Estimates from a network trained on simulations for real and hypothetical materials

Formula; Symmetry; Functional; Remark; Result
K4CeAc3S8; No. 166; ML-r2SCAN+rVV10; -; atomic volume 30.2 Å³ per atom
Be2V6Te3Pd4; No. 44; ML-r²SCAN; -; B 91 GPa
Cr4Mo3Se14; P42/mcm; ML-r2SCAN+U; -; atomic volume 22.1 Å³ per atom
Ba2Ra2SiSnF16; Pc; ML-r²SCAN; -; ρ_calc 5.52 g/cm³
RhIBr2; C2/m; ML-r2SCAN with spin–orbit coupling; -; conduction-electron spin splitting 0.0 meV
lithium sodalite (Li4Al3Si3O12Cl); -; ML-r²SCAN; -; n-type DOS effective mass 0.51 m₀
Sr2Ag2TeSF2; P1; ML-r²SCAN; -; optical refractive index 2.30
Nb5W4Sn; No. 123; ML-r²SCAN; -; position of the reflectivity dip 426 nm
Tl2SrPbSi2Te6; No. 163; ML-r2SCAN+rVV10; -; cohesive energy with SOC 3.03 eV per atom
GdRhS3; No. 62; ML-r²SCAN; -; energy gain of the FM state over the most stable alternative spin configuration -3 meV per magnetic atom
Cs4ZrRuI2Cl10; No. 2; ML-r2SCAN+rVV10; -; n-type DOS effective mass 9.8 m₀
Ru2TlP2; No. 139; ML-r²SCAN; -; lowest unscreened intraband plasma energy over electric-field directions 1.95 eV
ScHBrCl; No. 160; ML-r2SCAN+rVV10; -; effective hole mass for density of states calculations 2.74 m₀
amorphous Si68Mg25La7 oxide; -; ML-r2SCAN with HSE06's shift; "a learned potential made the glass; this method failed a lab check"; refractive index at 633 nm 1.574
ErNiGe; No. 44; ML-r²SCAN; -; ρλ along the worst axis 29.0 ×10⁻¹⁶ Ω m²
Ti6In2O; No. 12; ML-r²SCAN; -; volume-normalised absorption cross-section of a small spherical particle in water over 700–1350 nm 4.59 μm²/μm³
Te3Sc2; R-3; ML-r²SCAN; -; magnetic moment 0.000 μB/atom
Rb3MgH5; I4/mcm; ML-r2SCAN shifted to the HSE06 gap; -; direct absorption coefficient at 589 nm 0.0 per μm
Hf3O2Rh; No. 123; ML-r²SCAN; -; reflectivity at 550 nm 53.3 %
Y9Mg3Fe9Ge14Pd7; No. 1; ML-r²SCAN; -; longitudinal sound velocity 4.96 km s⁻¹
SbO(AsO4); No. 19; ML-r²SCAN; -; estimated smallest direct band-gap energy E_g,dir 2.78 eV
Ba6PtAgIn; No. 147; ML-r²SCAN; -; reflectivity at 550 nm 51.6 %
Tl2ReF7; No. 15; ML-r²SCAN; -; C33 39 GPa
NbVAg3; No. 10; ML-r2SCAN+rVV10; -; product of bulk resistivity and mean free path (ρ_0λ) along the optimal axis 12.1 ×10⁻¹⁶ Ω m²